crystal; space group; case; functional; remark; result
Cd3Nb on amorphous HfO2; -; -; ML-r2SCAN; "a learned potential made the glass; this method failed a lab check"; effective work function (EWF) 3.75 eV
SrSnO3–LaScO3 heterointerface on YScO3(001); -; -; an ML model of a dielectric-dependent hybrid+SOC; this method failed a lab check; CBO (second layer − the first layer) 2.46 eV
HgVTaC; P-3m1; -; ML-r2SCAN; -; bulk resistivity at room temperature 33.6 μΩ·cm
Cs2SnBr4Cl2; Fmmm; -; ML-r2SCAN+U+rVV10; -; formation energy -1.53 eV/atom
amorphous ZrO0.096N1.27; -; -; ML-r2SCAN+rVV10; a learned potential made the glass; elastic modulus (E) 161 GPa
PdRh4Mg5; P4/mmm; -; ML-r2SCAN; -; unscreened plasma frequency 6.07 eV
Bi5Y15C6N4; P-3m1; -; ML-HSE06; -; estimated energy gap 0.00 eV
Ge(110) covered by YH2; -; -; ML-r2SCAN; -; interface energy 0.25 J/m²
FrGdS2; R-3m; (10-11) surface; ML-r2SCAN+rVV10; -; surface energy γ 0.62 J/m²
amorphous Sn68Mn32 oxide; -; -; ML-r2SCAN+rVV10; a learned potential made the glass; volumetric mass density 5.81 g/cm^3
VIr; Cmmm; -; ML-r2SCAN; -; estimated energy gap 0.00 eV
Al2SbP; P-4m2; -; ML-HSE06; -; estimated energy gap 1.14 eV
Al0.5625Ga0.4375As0.3125P0.6875–ZnS heterointerface on GaAs0.25P0.75(001); -; -; ML-HSE06+SOC; this method failed a lab check; VBO (first layer − the second layer) 1.00 eV
CoSrSiH; P4/nmm; -; ML-r2SCAN; -; K0 63 GPa
single-layer Bi2Te3 on an AuAl2(111) electrode; -; -; ML-r2SCAN+rVV10 with HSE06 band edges; this method failed a lab check; n-type SBH -0.87 eV
AlInSb2; P-4m2; Mg_In defect; an ML model of the study of a defect (r2SCAN+rVV10, against HSE06's band edges); further charges may be stable; E_form (mid-gap Fermi level, growth conditions favoring the defect) 0.10 eV
ZrMo7N8; Fm-3m; Zr and Mo on each other's sites, charge: 0; ML-r2SCAN; -; total energy change on exchanging the positions of two nearby atoms -0.06 eV
amorphous As22Se72Al6; -; -; ML-r2SCAN+rVV10; a learned potential made the glass; formation energy relative to the pure elements -0.08 eV/atom
amorphous Sb22Ge9Se69; -; -; ML-r2SCAN+rVV10; a learned potential made the glass; volumetric mass density 4.79 g/cm^3
ZnSe/Hg0.125Zn0.875S on GaAs(110); -; -; ML-HSE06+SOC; this method failed a lab check; CBO (second layer − the first layer) -0.33 eV
chalcopyrite AlLiTe2; -; (110) surface plane; ML-r2SCAN; -; surface energy γ 0.39 J/m²
Sn9Ca4Sr2O24; C2/m; -; ML-r2SCAN; without LO-TO splitting; maximum zone-center phonon frequency (no LO-TO splitting) 713 1/cm
Pm-3m ScPd3(100) on P63/mmc Ru(10-10), fit 3; -; -; ML-r2SCAN+rVV10; this method failed a lab check; work of separation per unit area 4.34 J/m²
ZnTi2CaO6; Amm2; at 300 K; ML-r2SCAN; -; monoisotopic lattice thermal conductivity 5.5 W m-1 K-1